To the reader: each result here is what a machine-learned model estimates the named functional would give, not a calculation or measurement. Some random noise has been added.

If you need the association energy (neutral defects, energy cost of separating the pair) for Pd on Ge's site next to interstitial W in zinc-blende SiGe (F-43m, an ordered alloy), surrogate HSE06 gives 1.9 eV.
Using surrogate HSE06, we find that the binding energy (energy cost of separating the pair) for neutral defects for a complex of a Fe-on-Ge substitution and interstitial Zr in zinc-blende SiGe (an ordered alloy) is 2.4 eV.
The binding energy of the complex for neutral pair from neutral constituents (energy released on pairing) obtained with surrogate HSE06 for the Zn–Be complex (Zn_Ge–Be_Ge) in zinc-blende SiGe (modeled as an ordered alloy) is about 0.9 eV.
If you need the interstitial-to-cluster binding energy for interstitial Ti added to the Zn3V complex in diamond cubic Si (Fd-3m, cubic) (remark: all defects neutral), surrogate HSE06 gives about 1.9 eV.
Surrogate HSE06 puts the binding energy (positive if they attract) (between neutral defects) for the N-C pair (N_Si–Cᵢ) in zinc-blende Si₀.₅Ge₀.₅ (an ordered alloy) at 2.4 eV.
If you need the E_bind (neutral pair from neutral constituents, positive if bound) for the Bi-Ru pair (Bi_Ge–Ru_Ge) in zinc-blende Si0.5Ge0.5 (long-range-ordered alloy), surrogate HSE06 gives 1.42 eV.
If surrogate HSE06 is used for Fe in an interstitial position paired with a Sc-on-Ge substitution in zinc-blende SiGe (F-43m, long-range-ordered alloy), the resulting E_bind (isolated defects minus complex) for neutral defects is 2.2 eV.
For interstitial Mn added to the dopant-decorated vacancy Ga2V in diamond-cubic germanium, surrogate HSE06 gives the sequential binding energy (energy with which the preformed neutral cluster holds one further neutral interstitial) as 2.75 eV.
Q: What is the surrogate HSE06 E_bind for neutral defects (positive = bound) for the complex formed by N incorporated on the Si sublattice and an interstitial Pd atom in zinc-blende SiGe (long-range-ordered alloy)? A: about 1.4 eV.
Q: What is the surrogate HSE06 sequential binding energy (energy with which the preformed neutral cluster holds one further neutral interstitial) for Pt at an interstitial site held at the Al2V cluster in Si (silicon)? A: about 4.0 eV.
With the surrogate HSE06 functional, the binding energy of the complex (energy released on pairing) for neutral defects for the W_i-Al_Si associate in zinc-blende Si0.5Ge0.5 (an ordered alloy) works out to 1.4 eV.
In the surrogate HSE06 description of the H interstitial added to the MgV complex in diamond cubic silicon, the capture energy (drop in energy on adding one neutral interstitial to the neutral cluster) is 2.2 eV.
The pair binding energy (neutral pair from neutral constituents, positive = bound) obtained with surrogate HSE06 for a vacancy of Si next to In on Si's site in zinc-blende SiGe (F-43m, an ordered alloy) is 1.6 eV.
Here the incremental binding energy (separate cluster and interstitial minus the combined complex, all neutral) for the complex formed when interstitial Ni joins a vacant site bordered by two Ga in substitutional positions in diamond cubic silicon (Fd-3m) is given by surrogate HSE06 as 2.3 eV.
If you need the interstitial-to-cluster binding energy for an extra Nb atom between lattice sites attached to a single Zn2V defect in diamond-cubic Ge (remark: all defects neutral), surrogate HSE06 gives 2.32 eV.
Method: surrogate HSE06; property: association energy (neutral defects, positive means attraction); structure: a Cu–La defect pair (Cu$_{\mathrm{Ge}}$–La$_{\mathrm{Ge}}$) in zinc blende Si$_{0.5}$Ge$_{0.5}$ (alloy with ordered site occupancy); value: 1.14 eV.
Going by surrogate HSE06, the pair binding energy for neutral defects (> 0 is attractive) for Sc on Si's site next to interstitial H in zinc-blende SiGe (F-43m, an ordered alloy) should be about 2.17 eV.
